compound & space group & system & functional & remark & result \\
\hline
Ag2MgSiTe4 & I-42m & Sb on Te's site & an ML model of the study of a defect (r2SCAN+rVV10, against HSE06's band edges) & further charges may be stable & E$_{f}$(defect) at E$_{F}$ = (E$_{V}$ + E$_{C}$)/2 for the most favorable chemical potentials 1.27 eV \\
(100)-oriented Bi$_{10}$In$_{3}$La$_{15}$ surface & P$\bar{1}$ & - & ML-r2SCAN+rVV10 & - & surface energy γ 0.86 J/m2 \\
Zn4CdHg7S12 & Cc & - & ML-evGW0 & - & estimated band gap 1.42 eV \\
(101)-oriented Ti$_{2}$CdO$_{2}$ surface & I4/mmm & - & ML-r2SCAN & - & electron work function 3.70 eV \\
L10 MnPt (110)/orthorhombic AlInN$_{2}$ (010) [wurtzite (10-10)] interface & - & - & ML-r2SCAN+rVV10 with HSE06 band edges & this method failed a lab check & n-type Schottky barrier 0.82 eV \\
Ga (010)/monolayer MoSSe (S side down) & - & - & ML-r2SCAN+rVV10 with HSE06 band edges & this method failed a lab check & n-type Schottky barrier 0.42 eV \\
InP/In0.4375Al0.5625As0.4375Sb0.5625 on ZnSe(001) & - & - & ML-HSE06 + SOC & this method failed a lab check & valence band offset of InP with respect to In$_{0.4375}$Al$_{0.5625}$As$_{0.4375}$Sb$_{0.5625}$ -0.95 eV \\
body-centered cubic columbium & - & dilute-limit Ta incorporation & ML-r2SCAN & - & solution energy E$_{sol}$ (elemental solute reference) -0.01 eV \\
niobium trisulphide & P2$_{1}$/m & - & ML-r2SCAN+rVV10 & - & plasma frequency 2.71 eV \\
(101)-oriented NbLa$_{2}$Ba$_{2}$As$_{5}$ surface & Pnma & from the bulk band edges & ML-HSE06 & - & valence band maximum below the vacuum level 3.55 eV \\
amorphous As$_{0.31}$Te$_{0.45}$Se$_{0.24}$ & - & - & ML-HSE06 & a learned potential made the glass & estimated band gap (tail states excluded) 1.52 eV \\
NaTaO$_{3}$/Ba$_{0.5}$Sr$_{0.5}$Zr$_{0.25}$Ti$_{0.75}$O$_{3}$ heterostructure on GdScO$_{3}$(001) & - & - & an ML model of a dielectric-dependent hybrid + SOC & this method failed a lab check & conduction band offset of Ba$_{0.5}$Sr$_{0.5}$Zr$_{0.25}$Ti$_{0.75}$O$_{3}$ with respect to NaTaO$_{3}$ -0.40 eV \\